tetragonal CuAgPd8 (I4/m) / ML-r2SCAN / ωp: 4.85 eV
cubic OsSb3 (Im-3) / ML-r2SCAN / bulk resistivity at room temperature: 103 micro-ohm cm
orthorhombic LiPbPO4 (Pna2_1), V_O, growth conditions most conducive to defect formation / ML-r²SCAN with HSE06 band edges (remark: further charges may be stable) / ΔHf (EF = E_VBM + Eg/2): 1.46 eV
GeBi2Br2 (P-3m1) / ML-HSE06 / predicted VBM–CBM gap: 0.63 eV